Formula	Space group	System	Method	Remark	Result
AuTaO4	Imma	O migration by the vacancy mechanism, charge: 1, path: the easiest	ML-HSE06 on a learned potential's paths	-	migration barrier 1.0 eV
Mg2Be18Te3Se14O3	No. 2	carriers: holes	ML-HSE06 with spin-orbit coupling where it matters, averaged at 300 K, over all directions	-	mean hole mass in HSE06 0.6 mₑ
a-Si0.9Tl0.1O1.95/4H-SiC	-	-	ML-r²SCAN with hybrid band edges	a learned potential made the glass; this method failed a lab check	electron barrier 2.2 eV
amorphous Ti oxynitride with 15% N	-	-	ML-r²SCAN+rVV10	a learned potential made the glass	density 4.1 g/cm³
RaZrO3	No. 194	(11-26) face	ML-r²SCAN+rVV10	-	ionization energy 4.8 eV
LiBiP2Se6 bilayer	-	-	ML-r²SCAN+rVV10	this method failed a lab check	work of separation 0.24 J/m²
Cs3RuO3	No. 63	-	ML-r²SCAN+rVV10	-	electron effective mass 14 electron masses
Au(111) on ZrC(001) (rock salt structure)	-	-	ML-r²SCAN+rVV10	this method failed a lab check	work of separation 2.0 J/m²
film of CoAl(110) on WO3(001)	-	-	ML-r²SCAN+rVV10	this method failed a lab check	work of separation 1.1 J/m²
C3H10N9NaO5	No. 7	-	ML-PBE0	-	static dielectric constant 4.6
Fd-3m LaRh2(110) on Fd-3m MgAl2O4(110)	-	-	ML-r²SCAN+rVV10 with HSE06 band edges	this method failed a lab check	electron barrier 3.1 eV
Tl2AgAl3Ge3O12	No. 9	temperature: 300	ML-DFT (r2SCAN)	-	mean lattice thermal conductivity with one isotope of each element at 300 K by the Boltzmann equation in r2SCAN 0.8 W/(m K)
Hf2H4N6O2	No. 15	-	ML-hybrid DFT (HSE06)	-	estimated band gap 4.0 eV
ScCoNi3As4	No. 194	(20-21) face	ML-RPBE	-	surface energy 0.8 J/m²
Ca4Ga6O12Te	No. 217	-	ML-DFT (r2SCAN)	-	bulk modulus 85 GPa
Mg6CdHf(BO3)6	No. 148	-	ML-hybrid DFT (HSE06)	-	estimated band gap 6.1 eV